Surrogate-model predictions

Compound  Space group  System  Method  Result
bulk 2H-WSe2  -  Co at an interstitial site with As occupying one Se site as its nearest neighbour  ML-estimated HSE06  binding energy (positive if they attract) (Fermi level at the conduction band's bottom) 0.44 eV
zinc-blende GaP  -  interstitial Na with the P monovacancy as its nearest neighbour  surrogate HSE06  charge-conserving binding energy for v_P(-1) + Na_i(+1) → v_P–Na_i(0) 0.88 eV
rutile TiO2  -  Al on Ti's site next to Ba on Ti's site  ML-HSE06  binding energy (positive if they attract) (Al_Ti(-1) + Ba_Ti(0) → Al_Ti–Ba_Ti(-1)) 0.75 eV
diamond cubic Si  Fd-3m  complex of Se in place of one Si atom and an extra, interstitial Li atom  ML-predicted HSE06  binding energy of the complex formed via Se_Si(+1) + Li_i(+1) → Se_Si–Li_i(+2) -0.23 eV
HfZrO4  Pc  carbon atom occupying an oxygen site next to tungsten substituting for zirconium, an ordered alloy  ML-estimated HSE06  neutral complex dissociation energy 3.59 eV
monoclinic ZrO2  -  Sc_Zr-W_Zr complex  ML-predicted HSE06  E_B (neutral) 3.23 eV
zinc-blende ZnTe  -  Sn_Zn-Sr_Zn complex  surrogate HSE06  binding energy (positive if they attract) (Sn_Zn(+2) + Sr_Zn(0) → Sn_Zn–Sr_Zn(+2)) 0.07 eV
rock-salt MgO  -  substitutional Ba on the Mg site and La substituting for Mg on neighbouring sites  ML-predicted HSE06  reaction energy gain for Ba_Mg(0) + La_Mg(+1) + 2 e⁻ → Ba_Mg–La_Mg(-1) 0.19 eV
SiGe, ordered as zinc blende (the real alloy is random)  -  one F atom in an interstitial position next to an interstitial O atom  ML-estimated HSE06  binding energy of the -1 complex 0.48 eV
wurtzite GaN  -  first-neighbour pair formed by an extra Li atom between lattice sites and one Co atom in an interstitial position  surrogate HSE06  binding energy (positive if they attract) (between neutral defects) -0.18 eV
rhombohedral LaAlO3  R-3c  Ca on Al's site next to Zn on Al's site  ML-HSE06  binding energy of the 0 complex 0.5 eV
quartz (SiO2)  P3221  complex of a single S atom replacing O and one Li atom in place of a host Si atom at nearest-neighbour separation  ML-predicted HSE06  fixed-charge binding energy (q = -1) 4.26 eV
zinc-blende GaAs  -  complex of Br substituting for As and a Nb atom occupying a Ga site  ML-estimated HSE06  charge-neutral pair binding energy 0.63 eV
polar orthorhombic HfO2  -  substitutional Ta on the Hf site next to W on the Hf sublattice  ML-HSE06  pair binding energy at total charge -8 -1.08 eV
bixbyite Y2O3  -  Be substituting for Y paired with interstitial C  ML-estimated HSE06  binding energy of the pair in charge state +1 3.02 eV
β-Si3N4  -  substitutional Nb on the Si sublattice beside K in place of one Si atom  ML-estimated HSE06  binding energy of the neutral pair 3.43 eV